(211) BaTe surface [Fm-3m] / ML-r2SCAN+rVV10 / valence band maximum below the vacuum level: 4.37 eV
Be2GeS4 [I-42m], (101) surface / ML-r²SCAN / valence band maximum below the vacuum level: 6.68 eV
(100) Ga10Si2O19 surface [Cmc2_1] / ML-r2SCAN+rVV10 / valence band maximum below the vacuum level: 7.45 eV
(010) ZnMg2S3 surface [Cc] / ML-r²SCAN / valence band maximum below the vacuum level: 6.63 eV